Throughout this document, values are a machine-learned model's estimates of what the named functional would produce, not calculations or measurements. Some random noise has been added.

If you need the binding energy (separated minus paired, all defects neutral) for the Ta_i defect in the first coordination shell of the Na interstitial in 4H-SiC, ML-HSE06 gives about 1.58 eV.
The short answer is that the ML-r2SCAN segregation energy per atom (most stable interface position minus a position inside the semiconductor) for a single H interstitial at the junction of amorphous Sc0.8Y0.2O1.5 and Si(001) (remark: an idealized interface; a learned potential made the glass) is -0.2 eV.
[ML-HSE06] The binding energy (energy released when two neutral defects form a neutral pair) for the nearest-neighbour configuration of substitutional Y on the Si site and the Co-on-Si substitution in Si is 1.59 eV.
For a system consisting of an overlayer of Re(0001) on Mo2N(001) (anti-anatase structure) with B at a coverage of 0.87 ML at the buried interface (remark: this method has passed no lab check, and failed one on pairs that react), the ML-r2SCAN+rVV10 separation energy per unit area (after relaxation, impurity kept on the side that minimizes the energy) is 4.3 J/m².
ML-HSE06 predicts the neutral-pair binding energy for germanium with Be substituting for Ge sitting right next to one Zn atom in an interstitial position to be 1.73 eV.
Our ML-HSE06 estimate of the interstitial-to-cluster binding energy for an interstitial Ag atom added to a vacancy decorated with four Sb on adjacent substitutional sites in silicon (remark: all defects neutral) is 1.9 eV.
For reference, the ML-r2SCAN+rVV10 relaxed work of adhesion for a layer of Nb(110) on a substrate of tetragonal zirconia-type HfO2(101) with 5.9e14 Cr atoms per square centimetre sandwiched between them (remark: this method failed a lab check: a work of adhesion's change between two substrates) is 1.5 J/m2.
For an interstitial Na atom and one Se atom in place of a host Ge atom side by side in germanium, we find the ML-HSE06 neutral binding energy (referenced to the two isolated neutral defects, positive if pairing is favoured) to be 0.4 eV.
